Al9Co2Si3Ni6Pt4 [I-4] was studied in ML-DFT-r2SCAN, where its enthalpy of formation equals -0.69 eV per atom. Within ML-DFT-r2SCAN, BaHf₆N₉ [P-31m, trigonal] is found to have an enthalpy of formation of -1.66 eV per atom. Cs3Y2ScO3Te3 [Cm] was studied in ML-DFT-r2SCAN, where its enthalpy of formation equals -2.36 eV per atom. La₄IrPt₂ [C2/m, monoclinic] was studied in ML-DFT-r2SCAN, where its enthalpy of formation equals -0.98 eV per atom.